Estimates from a network trained on simulations (not calculations).

HfO2 in Pbca, F on O's site, in the growth that favours it most
functional: ML-r2SCAN with HSE06 band edges
remark: further charges may be stable
formation energy with Fermi level in mid gap: -1.55 eV

Sr3WN4 in Pmn21, no. 31, La substituting for Sr, at the defect's most favorable μ limit
functional: ML-r2SCAN with HSE06 band edges
remark: further charges may be stable
formation energy with Fermi level in mid gap: -0.25 eV